Estimates for ideal, clean interfaces

[ML-r²SCAN+rVV10] cubic PdGa (100) deposited on orthorhombic Pd3B (110): interface separation energy = 2.99 J m-2
[ML-r²SCAN+rVV10] Fm-3m Ir(110) on Fm-3m KI(100) (remark: this method failed a lab check: work of separation): interface separation energy = 0.73 J m-2
[ML-r²SCAN+rVV10] orthorhombic V6Si5 (110) deposited on orthorhombic potassium sulfate (001) (remark: this method failed a lab check: work of separation): interface separation energy = 0.23 J m-2
[ML-r²SCAN+rVV10] cubic platinum (100) deposited on cubic ZrW2 (100): interface separation energy = 6.31 J m-2
[ML-r²SCAN+rVV10] hexagonal magnesium diboride (0001) deposited on tetragonal copper zinc germanium selenide (103) (remark: this method failed a lab check: work of separation): interface separation energy = 1.52 J m-2
[ML-r²SCAN+rVV10] tetragonal Sm2O2Te (101) deposited on tetragonal OsAl2 (001): interface separation energy = 1.42 J m-2
[ML-r²SCAN+rVV10] tetragonal tin (100) deposited on tetragonal AlGaAs2 (112) [zincblende (110)] (remark: this method failed a lab check: work of separation): interface separation energy = 0.75 J m-2
[ML-r²SCAN+rVV10] film of strontium (001) on tungsten dioxide (100) (tugarinovite structure) (remark: this method has passed no lab check, and failed one on pairs that react): work of interfacial separation per unit area = 1.59 J m-2